MgSc2S4 (110) (Fd-3m)/SnF3 (110) (Fm-3m) junction
functional: ML-r2SCAN+rVV10 with HSE06 band edges
ΔE_c (MgSc2S4 relative to SnF3): -0.2 eV

NaTmS2 (0001) (R-3m)/TbNiSb (110) (F-43m) junction
functional: ML-r2SCAN+rVV10 with HSE06 band edges
remark: 4f levels left out
ΔE_c (NaTmS2 relative to TbNiSb): 0.4 eV

Tl2BeF4 (001) (Pnma)/InPO4 (011) (Cmcm) junction
functional: ML-r2SCAN+rVV10 with HSE06 band edges
ΔE_c (Tl2BeF4 relative to InPO4): 1.6 eV

R-3c AlF3(11-20) on Pnma Ca2GeO4(100)
functional: ML-r2SCAN+rVV10 with HSE06 band edges
ΔE_c (AlF3 relative to Ca2GeO4): 0.9 eV

MgAs4 (100) (P41212)/PbS (110) (Fm-3m) junction
functional: ML-r2SCAN+rVV10 with HSE06 band edges
ΔE_c (MgAs4 relative to PbS): 0.9 eV

SiO2 (001) (I-42d)/CeO2 (110) (Fm-3m) junction
functional: ML-r2SCAN+rVV10 with HSE06 band edges
ΔE_c (SiO2 relative to CeO2): 3.3 eV

Fm-3m Mg2Ge(111) on R3m KBrO3(11-20)
functional: ML-r2SCAN+rVV10 with HSE06 band edges
ΔE_c (Mg2Ge relative to KBrO3): -0.6 eV

Fm-3m Li2S(110) on F-43m ZnS(110)
functional: ML-r2SCAN+rVV10 with HSE06 band edges
ΔE_c (Li2S relative to ZnS): 0.4 eV

Fm-3m K2Te(111) on R-3m TlBiS2(01-12)
functional: ML-r2SCAN+rVV10 with HSE06 band edges
ΔE_c (K2Te relative to TlBiS2): 1.9 eV

Fm-3m AgBr(100) on Pnnm FeSe2(101)
functional: ML-r2SCAN+rVV10 with HSE06 band edges
ΔE_c (AgBr relative to FeSe2): -0.4 eV

Cu3TaS4 (110) (P-43m)/CdSiAs2 (101) (I-42d) junction
functional: ML-r2SCAN+rVV10 with HSE06 band edges
ΔE_c (Cu3TaS4 relative to CdSiAs2): 0.7 eV

ZrO2 (110) (Fm-3m)/ScAlO3 (001) (Pnma) junction
functional: ML-r2SCAN+rVV10 with HSE06 band edges
ΔE_c (ZrO2 relative to ScAlO3): -1.4 eV